Estimates for ideal, clean interfaces

{"compound": "Be(0001)/Sr-terminated SrHfO3(101) interface", "method": "estimated r2SCAN+rVV10", "remark": "this method failed a lab check: a work of adhesion's change between two substrates", "work of separation (WoS) [J/m2]": 1.25}
{"compound": "NbN(10-10) [P-6m2] deposited on PtSn2(110) [Fm-3m]", "method": "estimated r2SCAN+rVV10", "work of interfacial separation [J/m2]": 1.1}
{"compound": "Pm-3m FeRh(100) on P4mm BaTiO3(100)", "method": "estimated r2SCAN+rVV10", "remark": "this method failed a lab check: work of separation", "work of interfacial separation [J/m2]": 2.44}
{"compound": "Bi(0001)/B-terminated ScB2(0001) interface", "method": "estimated r2SCAN+rVV10", "remark": "this method has passed no lab check, and failed one on pairs that react", "work of separation (WoS) [J/m2]": 1.57}
{"compound": "MgAg(111) [Pm-3m] deposited on RbSmS2(10-14) [R-3m]", "method": "estimated r2SCAN+rVV10", "remark": "this method failed a lab check: work of separation", "work of interfacial separation [J/m2]": 0.93}
{"compound": "RbN3(100) [I4/mcm] deposited on SrTa2O6(101) [Pnma]", "method": "estimated r2SCAN+rVV10", "work of interfacial separation [J/m2]": 0.71}
{"compound": "LaSn3(110) [Pm-3m] deposited on Ca3GeO(121) [Imma]", "method": "estimated r2SCAN+rVV10", "remark": "this method failed a lab check: work of separation", "work of interfacial separation [J/m2]": 1.38}
{"compound": "Pa-3 MgTe2(110) on F-43m InP(110)", "method": "estimated r2SCAN+rVV10", "work of interfacial separation [J/m2]": 0.64}